## CdNi2Pr2 (P4/mbm)
ML-r2SCAN results
heat of formation: -0.29 eV per atom

## PbAl2Se2S2 (Cccm)
ML-r2SCAN+rVV10 results
heat of formation: -1.02 eV per atom

## Y4NS (F-43m)
ML-r2SCAN results
heat of formation: -1.27 eV per atom

## Sn2OIF (Ama2)
ML-rev-vdW-DF2 results
heat of formation: -1.36 eV per atom

## K4Si2Te3Se6 (Cc)
ML-r2SCAN+rVV10 results
heat of formation: -0.85 eV per atom

## Ca2AuAs2 (C2/m)
ML-r2SCAN results
heat of formation: -1.03 eV per atom

## Rb2LaP2S7 (C2)
ML-r2SCAN+rVV10 results
heat of formation: -1.24 eV per atom

## AgSrAs (P63/mmc)
ML-HSEsol results
heat of formation: -0.91 eV per atom

## CuV3Al5Be4O17 (P-1)
ML-r2SCAN+U results
heat of formation: -2.91 eV per atom

## Ti15Sc16CoO56 (R-3m)
ML-r2SCAN results
heat of formation: -3.47 eV per atom

## Cu3BiF8 (P2)
ML-r2SCAN results
heat of formation: -1.91 eV per atom

## CsAg2I3 (Pnma)
ML-r2SCAN results
heat of formation: -0.82 eV per atom